Estimated by a model fitted to DFT

crystal & method & remark & result \\
\hline
Sb(0001)/rock salt-type TiC(110) interface & surrogate r2SCAN+rVV10 & this method has passed no lab check, and failed one on pairs that react & ideal work of separation (W$_{sep}$) 1.64 J m⁻² \\
Fm-3m Ca(100) on Fm-3m Ag(100) & surrogate r2SCAN+rVV10 & - & separation work 1.68 J m⁻² \\
P4132 Mo3Al2C(100) on P213 PdGa(100) & surrogate r2SCAN+rVV10 & - & separation work 3.17 J m⁻² \\
SiC(111)B (F$\bar{4}$3m) on top of trigonal CaI$_2$(0001) & surrogate r2SCAN+rVV10 & - & separation work 0.31 J m⁻² \\
hexagonal LaGa$_2$(0001) on top of cubic Yb(111) & surrogate r2SCAN+rVV10 & - & separation work 2.24 J m⁻² \\
hexagonal NbN(10$\bar{1}$0) on top of monoclinic ZnWO$_4$(111) & surrogate r2SCAN+rVV10 & this method failed a lab check: work of separation & separation work 0.63 J m⁻² \\
P6/mmm SrAg5(11-21) on C2/m Zn2V2O7(110) & surrogate r2SCAN+rVV10 & this method failed a lab check: work of separation & separation work 1.13 J m⁻² \\
P3121 BiPO4(0001) on I41/amd YPO4(100) & surrogate r2SCAN+rVV10 & - & separation work 0.77 J m⁻² \\
Im-3m Mo(100) on Pnma Cr3C2(001) & surrogate r2SCAN+rVV10 & - & separation work 5 J m⁻² \\
Fd-3m HfW2(111) on Fm-3m Rb2Te(111) & surrogate r2SCAN+rVV10 & this method failed a lab check: work of separation & separation work 0.84 J m⁻² \\
rutile RuO$_2$(100) on top of monoclinic TaSe$_3$(001) & surrogate r2SCAN+rVV10 & - & separation work 0.4 J m⁻² \\
P42/mnm TaO2(100) on P42/mnm IrO2(100) & surrogate r2SCAN+rVV10 & - & separation work 2.79 J m⁻² \\
cubic YSb(100) on top of cubic CaS(100) & surrogate r2SCAN+rVV10 & this method failed a lab check: work of separation & separation work 0.4 J m⁻² \\
hexagonal Hf$_5$Si$_3$(0001) on top of 4H-CdBr$_2$(0001) [4H polytype] & surrogate r2SCAN+rVV10 & this method failed a lab check: work of separation & separation work 1.18 J m⁻² \\
ferroelectric orthorhombic HfO$_2$(110) on top of rhombohedral AlF$_3$(10$\bar{1}$4) & surrogate r2SCAN+rVV10 & - & separation work 2.23 J m⁻² \\
B$_{27}$-TiB(210) on top of AlB2-type ThNi$_2$(10$\bar{1}$0) & surrogate r2SCAN+rVV10 & - & separation work 4.58 J m⁻² \\
hexagonal NiAs(10$\bar{1}$0) on top of L21 Co$_2$FeAl(110) & surrogate r2SCAN+rVV10 & - & separation work 2.49 J m⁻² \\
bcc Na(100) on top of tetragonal BaTiO$_3$(100) & surrogate r2SCAN+rVV10 & this method failed a lab check: work of separation & separation work 1.51 J m⁻² \\
rhombohedral CaCN$_2$(01$\bar{1}$2) on top of cubic GaP(100) & surrogate r2SCAN+rVV10 & - & separation work 0.77 J m⁻² \\
Cu(001)/scheelite-type CaMoO$_4$(001) interface & surrogate r2SCAN+rVV10 & this method failed a lab check: a work of adhesion's change between two substrates & ideal work of separation (W$_{sep}$) 0.7 J m⁻² \\
P6/mmm TaB2(10-11) on Ibam SiSe2(110) & surrogate r2SCAN+rVV10 & this method failed a lab check: work of separation & separation work 0.33 J m⁻² \\
cubic LaCd(110) on top of C15 LuIr$_2$(100) & surrogate r2SCAN+rVV10 & - & separation work 3.17 J m⁻² \\
L12 VRh$_3$(100) on top of cubic TaN(100) & surrogate r2SCAN+rVV10 & - & separation work 3.68 J m⁻² \\
hexagonal Co(10$\bar{1}$1) on top of MAX-phase Ti$_2$AlN(0001) & surrogate r2SCAN+rVV10 & - & separation work 5.19 J m⁻² \\
Pb(111)/anti-CdI2-type Ta$_2$C(01$\bar{1}$1) interface & surrogate r2SCAN+rVV10 & this method has passed no lab check, and failed one on pairs that react & ideal work of separation (W$_{sep}$) 1.84 J m⁻² \\
cubic SrZrO$_3$(100) on top of cubic CrN(100) & surrogate r2SCAN+rVV10 & - & separation work 2.53 J m⁻² \\
Fm-3m PaN(100) on Fm-3m YP(100) & surrogate r2SCAN+rVV10 & - & separation work 1.38 J m⁻² \\
orthorhombic ZrSi(111) on top of fcc Cu(111) & surrogate r2SCAN+rVV10 & - & separation work 2.8 J m⁻² \\
monoclinic InTaO$_4$(110) on top of orthorhombic Rh$_2$O$_3$(001) & surrogate r2SCAN+rVV10 & - & separation work 1.57 J m⁻² \\
trigonal SrZn$_2$P$_2$(0001) on top of hexagonal MoTe$_2$(0001) & surrogate r2SCAN+rVV10 & - & separation work 0.42 J m⁻² \\
brownmillerite Ba$_2$In$_2$O$_5$(100) on top of cubic Ag$_3$PO$_4$(100) & surrogate r2SCAN+rVV10 & - & separation work 2.1 J m⁻² \\
cubic Si(100) on top of trigonal MgBr$_2$(0001) & surrogate r2SCAN+rVV10 & - & separation work 0.17 J m⁻² \\